Estimates from a network trained on simulations

formula  symmetry  case  method  remark  result
MnGa2  Cmcm  (111) surface  ML-DFT (r2SCAN)  -  surface energy 1.1 J m-2
Ac2Si2O7  #2  -  ML-r²SCAN and HSE06  -  static dielectric constant ε0 14
PtCoO2/InP(110) interface  -  -  ML-r²SCAN with HSE06 band edges  this method failed a lab check  n-type barrier height 0.2 eV
melt-quenched amorphous AlLaGeOx (Al:La:Ge = 73:15:12)  -  -  an ML model of a learned potential  -  ρ 3.7 g/cm3